Estimates for ideal, clean interfaces

Calculations on Pa-3 RuS2(100) on P63/mmc InGaO3(0001) with estimated r²SCAN+rVV10 yield a work of separation of 1.26 J/m². Calculations on tetragonal MoO2(100) on Pd3B(110) with estimated r²SCAN+rVV10 yield a work of separation of 1.58 J/m². Calculations on Hf-ended HfB2(0001) covered by Ta(110) with estimated r²SCAN+rVV10 (remark: this method has passed no lab check, and failed one on pairs that react) yield a work of separation of 4.96 J/m². With estimated r²SCAN+rVV10, we obtain for F-43m ZnS(100) on Fm-3m NdN(100) a work of separation of 1.46 J/m². With estimated r²SCAN+rVV10, we obtain for R-3c LaCuO3(10-14) on P21/c La2Si2O7(011) (remark: this method failed a lab check: work of separation) a work of separation of 0.93 J/m². Calculations on RuAl(110) on ScSb(100) with estimated r²SCAN+rVV10 yield a work of separation of 2.48 J/m². With estimated r²SCAN+rVV10, we obtain for I4/mcm Mo2B(001) on P-4m2 AlInP2(100) [zincblende (110)] (remark: this method failed a lab check: work of separation) a work of separation of 3.06 J/m². Calculations on Ti2O(10-10) on TiGe2(111) with estimated r²SCAN+rVV10 yield a work of separation of 3.67 J/m².